## Cd2In2Se5 in P21
ML-DD-r2SCANH with spin-orbit coupling results
excess of the least direct gap over the band gap by DD-r2SCANH: 0.000 eV

## monoclinic Rb4AgLi3O4 in Cm, monoclinic
ML-DD-r2SCANH with spin-orbit coupling results
excess of the least direct gap over the band gap by DD-r2SCANH: 0.089 eV

## tetragonal Al2MoO6 in P4_2/mnm, tetragonal
ML-DD-r2SCANH with spin-orbit coupling results
excess of the least direct gap over the band gap by DD-r2SCANH: 0.000 eV

## monoclinic Cd2In2Te5 in P2_1, monoclinic
ML-DD-r2SCANH with spin-orbit coupling results
excess of the least direct gap over the band gap by DD-r2SCANH: 0.000 eV

## orthorhombic ZnGeSiO5 in Pnnm, orthorhombic
ML-DD-r2SCANH with spin-orbit coupling results
excess of the least direct gap over the band gap by DD-r2SCANH: 0.006 eV

## monoclinic Zn2HgSe3 in Cc, monoclinic
ML-DD-r2SCANH with spin-orbit coupling results
excess of the least direct gap over the band gap by DD-r2SCANH: 0.000 eV

## trigonal Cs2TiCr3O12 in P321, trigonal
ML-DD-r2SCANH with spin-orbit coupling results
excess of the least direct gap over the band gap by DD-r2SCANH: 0.004 eV

## monoclinic SnIr2S5 in P2/m, monoclinic
ML-DD-r2SCANH with spin-orbit coupling results
excess of the least direct gap over the band gap by DD-r2SCANH: 0.134 eV

## LiInGeSe4 in I-4
ML-DD-r2SCANH with spin-orbit coupling results
excess of the least direct gap over the band gap by DD-r2SCANH: 0.025 eV

## trigonal Sr7CaZn2Ge2O14 in P-3, trigonal
ML-DD-r2SCANH with spin-orbit coupling results
excess of the least direct gap over the band gap by DD-r2SCANH: 0.017 eV

## Ga3YO6 in P-1
ML-DD-r2SCANH with spin-orbit coupling results
excess of the least direct gap over the band gap by DD-r2SCANH: 0.023 eV

## KNaPdO2 in Immm
ML-DD-r2SCANH with spin-orbit coupling results
excess of the least direct gap over the band gap by DD-r2SCANH: 0.467 eV

## hexagonal TlNpO2(CO3) in P6_3/mmc, hexagonal
ML-DD-r2SCANH with spin-orbit coupling results
excess of the least direct gap over the band gap by DD-r2SCANH: 0.057 eV

## tetragonal Sm9Zr2Al2Cu5Ge3S29 in I-4m2, tetragonal
ML-DD-r2SCANH with spin-orbit coupling results
remark: 4f levels left out
excess of the least direct gap over the band gap by DD-r2SCANH: 0.012 eV

## K2SeO4 in Pnma
ML-DD-r2SCANH with spin-orbit coupling results
excess of the least direct gap over the band gap by DD-r2SCANH: 0.018 eV

## SrCu2TiS4 in I222
ML-DD-r2SCANH with spin-orbit coupling results
excess of the least direct gap over the band gap by DD-r2SCANH: 0.010 eV

## Rb4BeO3 in Cc
ML-DD-r2SCANH with spin-orbit coupling results
excess of the least direct gap over the band gap by DD-r2SCANH: 0.048 eV

## Al2TaO5 in P-1
ML-DD-r2SCANH with spin-orbit coupling results
excess of the least direct gap over the band gap by DD-r2SCANH: 0.080 eV

## Be2GeSnAs4 in I-4
ML-DD-r2SCANH with spin-orbit coupling results
excess of the least direct gap over the band gap by DD-r2SCANH: 0.398 eV

## triclinic BaSrMg2Mn2O6 in P1, triclinic
ML-DD-r2SCANH with spin-orbit coupling results
excess of the least direct gap over the band gap by DD-r2SCANH: 0.057 eV

## monoclinic InIrSe3 in C2/m, monoclinic
ML-DD-r2SCANH with spin-orbit coupling results
excess of the least direct gap over the band gap by DD-r2SCANH: 0.247 eV

## trigonal CsHgTaCl6 in P312, trigonal
ML-DD-r2SCANH with spin-orbit coupling results
excess of the least direct gap over the band gap by DD-r2SCANH: 0.009 eV

## monoclinic K2AlIO6 in P2_1/c, monoclinic
ML-DD-r2SCANH with spin-orbit coupling results
excess of the least direct gap over the band gap by DD-r2SCANH: 0.007 eV

## cubic Pr4Bi6S15 in P-43n, cubic
ML-DD-r2SCANH with spin-orbit coupling results
remark: 4f levels left out
excess of the least direct gap over the band gap by DD-r2SCANH: 0.029 eV

## orthorhombic Zn2GeS4 in Pnnm, orthorhombic
ML-DD-r2SCANH with spin-orbit coupling results
excess of the least direct gap over the band gap by DD-r2SCANH: 0.003 eV

## orthorhombic Ag2HgSiSe3S in Pmn2_1, orthorhombic
ML-DD-r2SCANH with spin-orbit coupling results
excess of the least direct gap over the band gap by DD-r2SCANH: 0.011 eV

## monoclinic BaAuInGaO4 in P2_1/m, monoclinic
ML-DD-r2SCANH with spin-orbit coupling results
excess of the least direct gap over the band gap by DD-r2SCANH: 0.244 eV

## Li3U3AuO11 in C2
ML-DD-r2SCANH with spin-orbit coupling results
excess of the least direct gap over the band gap by DD-r2SCANH: 0.018 eV

## orthorhombic Mg5ZnN4 in Pmmn, orthorhombic
ML-DD-r2SCANH with spin-orbit coupling results
excess of the least direct gap over the band gap by DD-r2SCANH: 0.005 eV

## orthorhombic K4Rb2RaCdTeP10 in P2_12_12_1, orthorhombic
ML-DD-r2SCANH with spin-orbit coupling results
excess of the least direct gap over the band gap by DD-r2SCANH: 0.029 eV

## monoclinic Ta5V7O30 in P2, monoclinic
ML-DD-r2SCANH with spin-orbit coupling results
excess of the least direct gap over the band gap by DD-r2SCANH: 0.020 eV

## trigonal SrCdSe in P312, trigonal
ML-DD-r2SCANH with spin-orbit coupling results
excess of the least direct gap over the band gap by DD-r2SCANH: 0.142 eV